Surrogate-model predictions

Ca(110)/ThN(111) interface by ML-predicted r2SCAN+rVV10 -> work of interfacial separation 1.84 J m⁻²
LuRh2(100)/Ru5Si3(010) interface by ML-predicted r2SCAN+rVV10 -> work of interfacial separation 4.44 J m⁻²